Machine-learning estimates, not calculations

| compound | method | remark | work of separation W$_{sep}$ [J/m^2] |
|---|---|---|---|
| P4/mmm MnIr(110) on Fm-3m K2O(110) | ML-predicted r²SCAN+rVV10 | this method failed a lab check: work of separation | 1.6 |
| Pa$\bar{3}$ PdAs$_2$ (110)/Pm$\bar{3}$m YPd$_3$ (100) interface | ML-predicted r²SCAN+rVV10 | - | 2.5 |
| P6$_3$/mmc Al$_5$C$_3$N (0001)/P$\bar{3}$m1 Nd$_2$O$_3$ (0001) interface | ML-predicted r²SCAN+rVV10 | - | 1 |
| Pm$\bar{3}$m HoTl (100)/Fm$\bar{3}$m ScB$_{12}$ (100) interface | ML-predicted r²SCAN+rVV10 | - | 3.8 |